Output of a DFT surrogate for known or invented materials (not first-principles results).

At the ML-HSE06 level, Ca on the Mo site in MoCaO4 (#88) (remark: further charges may be stable) shows a (1−/0) level relative to the valence band maximum of 2.19 eV. According to ML-r²SCAN+rVV10 with HSE06 band edges, a Mg atom occupying a Cd lattice site in CdAg2SiTe4 (#121) (remark: further charges may be stable) has a (1−/0) level relative to the valence band maximum of 1.44 eV.